Neural-network predictions for real and hypothetical materials (not first-principles results):

With ML-r²SCAN, we obtain for Tm₃Ir [No. 62] an E_form of -0.7 eV atom⁻¹.